Estimated by a model fitted to DFT

ML-predicted r²SCAN+rVV10 gives Pd3Sn (100) [Pm-3m] on a strontium titanate (110) [Pm-3m] substrate (remark: this method failed a lab check: work of separation) a work of separation W_sep of 1.15 J/m^2. ML-predicted r²SCAN+rVV10 gives Pt2B (0001) [P63/mmc] on a barium aluminate (0001) [P6322] substrate (remark: this method failed a lab check: work of separation) a work of separation W_sep of 1.59 J/m^2. ML-predicted r²SCAN+rVV10 predicts that CuAu3 (110) [Pm-3m] on an YNiBi (110) [F-43m] substrate (remark: this method failed a lab check: work of separation) has a work of separation W_sep of 2.25 J/m^2. ML-predicted r²SCAN+rVV10 gives Fm-3m RbBr(100) on Fm-3m NaCl(100) a work of separation W_sep of 0.2 J/m^2. ML-predicted r²SCAN+rVV10 predicts that calcium peroxide (001) [I4/mmm] on a BaMg2Sb2 (10-11) [P-3m1] substrate has a work of separation W_sep of 0.61 J/m^2. ML-predicted r²SCAN+rVV10 predicts that tantalum nitride (10-10) [P-6m2] on a pentaniobium trisilicide (100) [I4/mcm] substrate has a work of separation W_sep of 2.57 J/m^2. ML-predicted r²SCAN+rVV10 gives Gd2BiO2 (001) [I4/mmm] on a Sc5Ge3 (10-10) [P63/mcm] substrate a work of separation W_sep of 2.32 J/m^2. ML-predicted r²SCAN+rVV10 gives K2PtS2 (001) [Immm] on an indium niobate (010) [P2/c] substrate a work of separation W_sep of 0.46 J/m^2.